Estimates from a network trained on simulations (not first-principles results)

With ML-r²SCAN, we obtain for PmPd₇As₂ (space group #225) a shear modulus of 28.8 GPa.
Calculations on LiPtSb₂ (space group #164) with ML-r²SCAN yield a shear modulus of 25.0 GPa.
Calculations on Fe₃Ir₄PdPtRh₃ (space group #123) with ML-r²SCAN yield a shear modulus of 138 GPa.
With ML-r²SCAN, we obtain for Ho3MgGa5 (space group P63/mcm) a shear modulus of 47.6 GPa.
With ML-r2SCAN+U, we obtain for Sr₁₆Cu₇TiO₂₈ (space group #1) a shear modulus of 57 GPa.
Calculations on SrPd2Au3 (space group P6/mmm) with ML-r²SCAN yield a shear modulus of 41.9 GPa.
With ML-r²SCAN, we obtain for ordered Y₄Mg₀.₅Zn₀.₅TiSb₂ (space group #121) a shear modulus of 39.8 GPa.
Calculations on Sn₃Pt₁₃ (space group #38) with ML-r²SCAN yield a shear modulus of 52 GPa.
Calculations on ErNi2B2C (space group I4/mmm) with ML-r²SCAN yield a shear modulus of 82 GPa.
Calculations on ScInMo₂S₄O₄ (space group #15) with ML-r2SCAN+U yield a shear modulus of 18.4 GPa.
With ML-r²SCAN, we obtain for LiCaZnGaO₄ (space group #82) a shear modulus of 37.8 GPa.
Calculations on ordered TiGa₀.₂₅In₀.₇₅ (space group #139) with ML-r²SCAN yield a shear modulus of 62 GPa.